These notes report only estimates from a machine-learned model of what the named methods would give, not calculations or measurements. Some random noise has been added.

For Sb on Si's site next to interstitial Cr in diamond cubic Si (Fd-3m), the pairing energy (positive means attraction) for neutral defects expected from ML-predicted HSE06 hybrid DFT is about 0.2 eV.
The ML-predicted HSE06 hybrid DFT total association energy (energy released when the vacancy and all dopants come together, all species neutral) for the As3V complex in Ge is about 4.7 eV.
Note that the ML-predicted HSE06 hybrid DFT binding energy (positive if they attract) (between neutral defects) for the vanadium interstitial complexed with the vanadium interstitial in zinc-blende Si₀.₅Ge₀.₅ (long-range-ordered alloy) is about 1.4 eV.
ML-predicted HSE06 hybrid DFT | the Sc_{i}–Si_{C} complex in carbon (Fd-3m, #227) | association energy (positive means attraction) for neutral defects | 1.45 eV
Modelling a vacancy of B next to interstitial Cl in cubic BAs (F-43m) with ML-predicted HSE06 hybrid DFT, one finds that the complex binding energy for neutral defects (positive = bound) is about 4.0 eV.
With ML-predicted HSE06 hybrid DFT, the binding energy (positive if they attract) (between neutral defects) for the (Crᵢ–Bᵢ) defect complex in α-stannous oxide (#129) is 0.2 eV.
Here the film-substrate work of separation (including relaxation, with the impurity remaining on the surface where it is more stable) for Pb(001) on C40-structured TaSi2(10-11) with nitrogen at an areal density of 12.6 nm^-2 trapped beneath the film (remark: this method has passed no lab check, and failed one on pairs that react) is given by ML-predicted r2SCAN+rVV10 as 0.45 J/m2.
Method: ML-predicted HSE06 hybrid DFT; property: attachment energy (one extra neutral interstitial joining a neutral cluster, positive if bound); structure: a single zinc interstitial trapped by a cluster of one B substituted next to a vacancy in diamond-cubic Ge (Fd-3m); value: 4.9 eV.
Modelling a vacancy with one Zn and three Bi on neighbouring lattice sites in diamond cubic elemental silicon with ML-predicted HSE06 hybrid DFT, one finds that the total binding energy (neutral cluster relative to all its separate neutral parts, positive if bound) is about 7.34 eV.
Within ML-predicted HSE06 hybrid DFT, the binding energy E_b for neutral defects (positive means attraction) for a Zr–Mn defect pair (Zr_N–Mn_i) in sinoite (disilicon dinitride oxide) comes to 5.1 eV.
Evaluating the work of separation (relaxed separated slabs minus the joined interface, per unit area, with the impurity on its preferred side) for an interface holding 10.6 hydrogen atoms per square nanometre between In(101) and C-terminated tungsten carbide-structured WC(0001) (remark: not checked against measurements) with ML-predicted r2SCAN meta-GGA gives 0.6 J/m2.
If you need the segregation energy (negative when the best interface site is more stable than a site inside the semiconductor) for an interstitial hydrogen atom at the Lu/Si(110) interface (remark: an idealized interface), ML-predicted r2SCAN meta-GGA gives about -1.6 eV.
With exchange and correlation described by ML-predicted HSE06 hybrid DFT, the binding energy (neutral pair from neutral constituents, positive = bound) for the B-F pair (B$_\text{Al}$–F$_\text{i}$) in theta-aluminium oxide is about 1.0 eV.
According to ML-predicted r2SCAN meta-GGA, the dopant segregation energy for the C_i defect at the NiSi/Ge(001) interface (remark: an idealized interface) equals -2.2 eV.
ML-predicted r2SCAN meta-GGA puts the segregation energy (minimum dopant energy over interface sites minus its energy within the semiconductor) for an extra chlorine atom between lattice sites at the interface of C49-TiSi2 on SiGe(110) (remark: an idealized interface) at -2.7 eV.
